# Neural-network predictions for known or invented materials (not simulated directly)

Task: estimate the ML-r2SCAN meta-GGA result for DyMn4B (space group P6/mmm) (remark: 4f levels left out).
Answer: estimated bandgap 0.00 eV

Q: What does ML-r2SCAN+rVV10 give for the (100) surface of Tl2HgSiS4 (space group I-42m)?
A: The specific surface energy is 0.30 J/m².

Q: What does ML-r2SCAN meta-GGA give for amorphous SiO2/HfO2 with an oxide layer of 50% Bi and 50% Nb (remark: a learned potential made the glass; this method failed a lab check; the HfO2 is largely crystalline)?
A: The ΔV_th is -0.432 V.

Q: What does ML-HSE06+SOC give for the interface of InxAl1−xAs (x = 0.1875) with InxGa1−xAs (x = 0.5), (001) orientation, at the in-plane lattice constant of InP (remark: this method failed a lab check)?
A: The E_v(In0.1875Al0.8125As) - E_v(In0.5Ga0.5As) is -0.35 eV.

Q: What does ML-r2SCAN with HSE06 band edges give for WSi2/AlGaAs2(001) (remark: this method failed a lab check)?
A: The barrier height Φ_Bn is 0.95 eV.

Q: What does ML-r2SCAN+rVV10 give for melt-quenched amorphous boron tantalum germanium oxide (Ta/(B+Ta+Ge) = 0.32, Ge/(B+Ta+Ge) = 0.02) (remark: a learned potential made the glass)?
A: The energy of formation ΔE_f is -2.67 eV atom⁻¹.

Q: What does ML-r2SCAN+rVV10 give for C2/c LuNbO4(110) on I4/mcm Mo2B(001), fit 2 (remark: this method failed a lab check)?
A: The work of separation (WoS) is 2.04 J/m².

Q: What does ML-r2SCAN meta-GGA give for Ho3AlO6 (space group R-3)?
A: The conduction-band effective mass is 0.55 m_e.

Task: estimate the ML-r2SCAN meta-GGA result for GaSnPb2 (space group R-3m).
Answer: ω_p 8.94 eV

Q: What does ML-r2SCAN meta-GGA give for a-Cu–W (74 at.% Cu and 26 at.% W) (remark: a learned potential made the glass)?
A: The density ρ is 12.13 g cm⁻³.

Task: estimate the ML-r2SCAN+rVV10 result for Ga2O3(0001) (corundum structure) covered by Cr(110) (remark: this method failed a lab check).
Answer: interfacial cleavage energy 1.77 J/m²

Task: estimate the ML-r2SCAN+rVV10 result for CaBe4TeO4 (space group P2_1).
Answer: estimated bandgap 3.51 eV